Properties predicted by machine learning for materials that may not exist (not first-principles results)

formula & space group & method & result \\
\hline
Sc$_{16}$BeCu$_{6}$O$_{33}$ & P$\bar{1}$ & ML-HSE06 & optical permittivity ε$_{opt}$ 5.73 \\
SrBiFeZrO$_{6}$ & R3 & ML-HSE06, on the structure from r2SCAN+U & optical permittivity ε$_{opt}$ 5.02 \\
SnYP$_{2}$S$_{6}$ & C2 & ML-r2SCAN & ε$_{elec}$ from r2SCAN 6.36 \\
LaLuN$_{2}$ & Fm$\bar{3}$m & ML-HSE06 & optical permittivity ε$_{opt}$ 9.2 \\
Li6Cu2Si4O13 & Cmc21 & ML-HSE06 & optical permittivity ε$_{opt}$ 2.68 \\
SrHf$_{15}$O$_{31}$ & P1 & ML-r2SCAN & optical permittivity ε$_{opt}$ 4.42 \\
Ba3Zn12SnSe16 & C2/m & ML-r2SCAN & ε$_{elec}$ from r2SCAN 6.74 \\
Ba$_{3}$AsP & P2$_{1}$/c & ML-r2SCAN & ε$_{elec}$ from r2SCAN 8.3 \\
Mg7MoSe4O20 & C2/m & ML-HSE06 & optical permittivity ε$_{opt}$ 3.01 \\
Cu$_{2}$Nb$_{4}$O$_{11}$ & C2/c & ML-HSE06 & optical permittivity ε$_{opt}$ 6.07 \\
ZnPd$_{2}$F$_{6}$ & P$\bar{3}$ & ML-HSE06, on the structure from r2SCAN & ion-clamped dielectric constant from the HSE06 hybrid functional 2.98 \\
pyrochlore Er$_{2}$Hf$_{2}$O$_{7}$ & - & ML-r2SCAN+U and HSE06 & optical permittivity ε$_{opt}$ 4.00 \\
CsN$_{3}$S$_{2}$O$_{4}$ & P2$_{1}$/c & ML-r2SCAN & optical permittivity ε$_{opt}$ 2.56 \\
Na$_{2}$SnHg$_{2}$Sb$_{3}$Br$_{7}$ & P2$_{1}$/c & ML-HSE06 & optical permittivity ε$_{opt}$ 5.82 \\
ZnGa$_{6}$GeSe$_{12}$ & Aea2 & ML-HSE06 & optical permittivity ε$_{opt}$ 6.52 \\
Cd$_{2}$GaTaO$_{6}$ & R$\bar{3}$ & ML-r2SCAN & ε$_{elec}$ from r2SCAN 4.81 \\